Machine-learning estimates, not calculations

anti-ThCr2Si2-type Gd2BiO2(101)/tetragonal Pd4S(100) junction by surrogate r2SCAN+rVV10 -> separation work 2.01 J/m^2
P213 PdGa(100) on Pnma BaCl2(100) by surrogate r2SCAN+rVV10 (remark: this method failed a lab check: work of separation) -> separation work 0.53 J/m^2
cubic BaMoO3(110)/rhombohedral KLuS2(10-14) junction by surrogate r2SCAN+rVV10 (remark: this method failed a lab check: work of separation) -> separation work 0.97 J/m^2
P63/m Si3N4(10-10) on P42/mnm ZnF2(100) by surrogate r2SCAN+rVV10 -> separation work 1.62 J/m^2
Fm-3m Co2MnSn(100) on Fm-3m LaBi(100) by surrogate r2SCAN+rVV10 -> separation work 2.2 J/m^2
hexagonal Ti2AlC(0001)/perovskite GdScO3(100) junction by surrogate r2SCAN+rVV10 (remark: this method failed a lab check: work of separation) -> separation work 2.73 J/m^2
NaCl-type ErAs(100)/tetragonal AlGaAs2(100) [zincblende (110)] junction by surrogate r2SCAN+rVV10 (remark: this method failed a lab check: work of separation) -> separation work 0.84 J/m^2
P6/mmm LaCu2(10-11) on Pm-3m BaNbO3(110) by surrogate r2SCAN+rVV10 -> separation work 1.44 J/m^2